ML estimates for possibly hypothetical materials:

orthorhombic BaSi2O5(100)/orthorhombic Ca3GeO(011) | ML-r²SCAN+rVV10 with HSE06 band edges | barrier height for holes going from BaSi2O5 to Ca3GeO: -5.73 eV
P42/nmc HfO2(001) on Pnma NdGaO3(001) | ML-r²SCAN+rVV10 with HSE06 band edges (remark: 4f levels left out) | barrier height for holes going from HfO2 to NdGaO3: -0.19 eV
trigonal CaZn2As2(10-11)/monoclinic ZrO2(110), fit 2 | ML-r²SCAN+rVV10 with HSE06 band edges | barrier height for holes going from CaZn2As2 to ZrO2: 3.88 eV
F-43m GaP(110) on Pnma La2TiO5(001) | ML-r²SCAN+rVV10 with HSE06 band edges | barrier height for holes going from GaP to La2TiO5: 2.76 eV
monoclinic CaGa4O7(20-1)/cubic Ge(111), fit 3 | ML-r²SCAN+rVV10 with HSE06 band edges | barrier height for holes going from CaGa4O7 to Ge: -3.34 eV
Pnma Sb2S3(100) on Pnma YF3(010) | ML-r²SCAN+rVV10 with HSE06 band edges | barrier height for holes going from Sb2S3 to YF3: 4.85 eV
trigonal MgAl2C2(0001)/fluorite CaF2(111) | ML-r²SCAN+rVV10 with HSE06 band edges | barrier height for holes going from MgAl2C2 to CaF2: 6.57 eV
ferroelectric orthorhombic HfO2(100)/tetragonal CuBSe2(110) | ML-r²SCAN+rVV10 with HSE06 band edges | barrier height for holes going from HfO2 to CuBSe2: -3.57 eV